This document contains no calculations or measurements, only machine-learned estimates of what each named method would give. Some random noise has been added.

Density functional theory with estimated HSE06 puts the pair binding energy for neutral pair from neutral constituents (positive = bound) for the tungsten–cobalt complex (W_i–Co_i) in Si at about 1.5 eV.
The table lists the estimated r²SCAN bulk-to-interface transfer energy (dopant energy at the best interface site minus that in the semiconductor) for one Ru atom in an interstitial position at the SiGe(100) face beneath a layer of Y₃Si₅ (remark: an idealized interface) as about -2.8 eV.
Here the relaxed work of separation (impurity left on the energetically preferred surface) for a film of Be(0001) on Nb-ended NbB₂(0001) with H at 0.38 monolayer coverage at the interface (remark: this method has passed no lab check, and failed one on pairs that react) is given by estimated r2SCAN+rVV10 as about 2.8 J/m2.
Estimated r²SCAN segregation energy (minimum dopant energy over interface sites minus its energy within the semiconductor) for one Te atom in place of a host Si atom sitting between the Ni₂Si (Co2Si type) film and the SiGe(100) surface (remark: an idealized interface): -2.1 eV.
Method: estimated r2SCAN+rVV10; property: relaxed work of adhesion; structure: Sn(100) on LiTaO₃(112̄0) with C at a dose of 4.1e14 cm^-2 trapped beneath the film (remark: this method failed a lab check: a work of adhesion's change between two substrates); value: about 0.81 J/m2.
The table lists the estimated HSE06 binding energy of the complex (neutral defects, isolated defects minus complex) for F on O's site next to P on Cu's site in Cu2O (Pn-3m) as about 2.0 eV.
In estimated HSE06, the binding energy of the complex (neutral defects, > 0 is attractive) associated with the Mg(Si)–Pd(i) pair in Si is about 2.0 eV.
According to estimated r2SCAN+rVV10, the relaxed separation work (lower of the values for leaving the impurity on the film or on the substrate) for the Sb(0001)/GaN(112̄0) interface after the addition of B impurities at 2.6e14 cm⁻² (remark: this method failed its lab check) equals 0.80 J/m2.
In the estimated HSE06 description of Be on Ce's site next to Cu on Ce's site in fluorite CeO2, the binding energy of the complex (neutral defects, positive = bound) is 0.5 eV.
The binding energy (positive if they attract) (between neutral defects) obtained with estimated HSE06 for the Mo–Al complex (Mo(i)–Al(Ge)) in α-germanium is 1.4 eV.
With exchange and correlation described by estimated r2SCAN+rVV10, the relaxed separation work for TiN(001) on CaF₂(110) with N at an areal density of 6.0 nm^-2 between them (remark: this method failed a lab check: a work of adhesion's change between two substrates) is about 0.82 J/m2.
Estimated r²SCAN puts the relaxed work of separation for Ti-ended Ti₂SC(0001) coated with Ag(001), with 9.4 atoms of Mg per square nanometre at the boundary (remark: not checked against measurements) at 1.8 J/m2.
The short answer is that the estimated HSE06 association energy (isolated defects minus complex) for neutral pair from neutral constituents for the complex formed by the Li interstitial and the Zr interstitial (Li_i–Zr_i) in Si (silicon) is about 0.9 eV.
Applied to the amorphous La₀.₉Ga₀.₁O₁.₅/SiGe(100) interface with substitutional Sb on the Si site (remark: an idealized interface; a learned potential made the glass), estimated r²SCAN gives the interfacial segregation energy as about -0.43 eV.
